NdNi9Si2 (Cccm, orthorhombic) | ML-DFT-HSE06 (remark: 4f levels left out) | estimated energy gap: 0.00 eV
ordered K0.25Rb0.75VF3 (C2/m, monoclinic) | ML-DFT-HSE06 | estimated energy gap: 3.58 eV
Sr2AgReO6 (I4/m) | ML-DFT-HSE06 | estimated energy gap: 2.10 eV
KV(SO4)2 (R-3, rhombohedral) | ML-DFT-HSE06 | estimated energy gap: 3.31 eV
NaSrYS4N3Cl7 (P-1, triclinic) | ML-DFT-HSE06 | estimated energy gap: 3.51 eV
LaTi2Si2O5F9 (I4/m, tetragonal) | ML-DFT-HSE06 | estimated energy gap: 4.94 eV
CaY2HfSe6 (C2/c, monoclinic) | ML-DD-r2SCANH with spin-orbit coupling | estimated energy gap: 2.41 eV
SrMn2B2O4F4 (P1) | ML-DFT-HSE06 | estimated energy gap: 4.92 eV